{"formula": "Sr₄PbF₁₀", "sg": "I4/m", "xc": "ML-r2SCAN+rVV10", "hole effective mass in the ab plane [m0]": 4.6}
{"formula": "Ca3Al2P4", "sg": "C2/c", "case": "P vacancy, in the growth that favours it most", "xc": "ML-r2SCAN with HSE06 band edges", "remark": "further charges may be stable", "ΔE_f(q = -1) with the Fermi energy at the VBM [eV]": 3.44}
{"formula": "Sc₂Cu₂Zn", "sg": "R3", "xc": "ML-r²SCAN", "intensity reflection coefficient at 633 nm [%]": 59.6}
{"formula": "YMg₂Au₄", "sg": "I4/mmm", "xc": "ML-r²SCAN", "reflectance dip wavelength [nm]": 598}